Estimates for ideal, clean interfaces

Crystal & Theory & Remark & Result \\
\hline
film of NbIr$_{3}$(111) on NaBiO$_{3}$(0001) & ML-estimated r2SCAN+rVV10 & this method failed a lab check: work of separation & work of interfacial separation 3.97 J/m2 \\
Pnma NiSi(001) on Pm-3m RbCaF3(100) & ML-estimated r2SCAN+rVV10 & this method failed a lab check: work of separation & work of interfacial separation 0.76 J/m2 \\
film of Pt$_{3}$Ge(101) on ScAl$_{3}$N$_{4}$(010) [wurtzite (11-20)] & ML-estimated r2SCAN+rVV10 & this method failed a lab check: work of separation & work of interfacial separation 2.4 J/m2 \\
film of LaZn(110) on Cu$_{2}$SnTe$_{3}$(010) & ML-estimated r2SCAN+rVV10 & - & work of interfacial separation 1.55 J/m2 \\
film of Cs$_{2}$HgO$_{2}$(110) on AlGaN$_{2}$(010) [wurtzite (10-10)] & ML-estimated r2SCAN+rVV10 & - & work of interfacial separation 0.89 J/m2 \\
film of HfIr$_{3}$(110) on Bi$_{2}$Sn$_{2}$O$_{7}$(110) & ML-estimated r2SCAN+rVV10 & this method failed a lab check: work of separation & work of interfacial separation 3.09 J/m2 \\
film of Ba$_{3}$Nb$_{2}$O$_{8}$(0001) on RbTmO$_{2}$(0001) & ML-estimated r2SCAN+rVV10 & - & work of interfacial separation 0.79 J/m2 \\
film of SrGa$_{4}$(103) on BaMg$_{2}$P$_{2}$(10$\bar{1}$1) & ML-estimated r2SCAN+rVV10 & this method failed a lab check: work of separation & work of interfacial separation 1.06 J/m2 \\
Pbcn FeAl3Si2(001) on Fm-3m LiF(100) & ML-estimated r2SCAN+rVV10 & this method failed a lab check: work of separation & work of interfacial separation 0.58 J/m2 \\
Nb(110) on C(0001) (graphite structure) & ML-estimated r2SCAN+rVV10 & this method failed its lab check & work of separation (WoS) 1 J/m2 \\
film of Ta$_{3}$AlC$_{2}$(0001) on PbTe(100) & ML-estimated r2SCAN+rVV10 & this method failed a lab check: work of separation & work of interfacial separation 2.18 J/m2 \\
film of tetragonal YSi$_{2}$(101) on Ni$_{2}$B(101) & ML-estimated r2SCAN+rVV10 & - & work of interfacial separation 3.98 J/m2 \\
R-3m Bi4Se3(0001) on Pm-3m ThRh3(111) & ML-estimated r2SCAN+rVV10 & - & work of interfacial separation 2.1 J/m2 \\
Ca(111) on Mo-ended Mo2B(001) (CuAl2 structure) & ML-estimated r2SCAN+rVV10 & this method has passed no lab check, and failed one on pairs that react & work of separation (WoS) 2.26 J/m2 \\
C2/m Nb2Se(100) on Immm Ti3B4(001) & ML-estimated r2SCAN+rVV10 & - & work of interfacial separation 2.69 J/m2 \\
film of V$_{3}$Ge(111) on ZrH$_{2}$(101) & ML-estimated r2SCAN+rVV10 & - & work of interfacial separation 3.06 J/m2 \\